# Neural-network predictions for known or invented materials

crystal, functional, remark, interfacial work of separation [J m-2]
Sc(0001)–SrO(110) interface, ML-r2SCAN+rVV10, this method failed a lab check, 1.92
Ni(111) on Al-ended Ti2AlC(0001) (211 MAX structure), ML-r2SCAN+rVV10, this method failed a lab check, 4.23